Surrogate-model predictions

ML-r²SCAN+rVV10 gives F-43m ScAuSn(100) on F-43m ZrCoBi(110) a work of separation per unit area of 1.91 J/m². ML-r²SCAN+rVV10 predicts that Cr(110) on ScPO4(100) (zircon structure) (remark: this method failed a lab check: a work of adhesion's change between two substrates) has an interface separation energy of 0.94 J/m². ML-r²SCAN+rVV10 gives Ta2GaC(0001) grown on Ba3TiS5(001) (remark: this method failed a lab check: work of separation) a work of separation per unit area of 1.5 J/m². ML-r²SCAN+rVV10 gives TaAs(001) grown on Ba2PCl(0001) (remark: this method failed a lab check: work of separation) a work of separation per unit area of 0.9 J/m². ML-r²SCAN+rVV10 gives Ta3B2(100) grown on Ni3P(110) a work of separation per unit area of 4.08 J/m². ML-r²SCAN+rVV10 gives YbSi2(11-21) grown on YGe(111) a work of separation per unit area of 2.18 J/m². ML-r²SCAN+rVV10 predicts that FeSe2(101) grown on InN(11-20) has a work of separation per unit area of 1.33 J/m². ML-r²SCAN+rVV10 predicts that a Mg(0001) coating on MoN(0001) (δ-MoN structure) (remark: this method has passed no lab check, and failed one on pairs that react) has an interface separation energy of 3.05 J/m².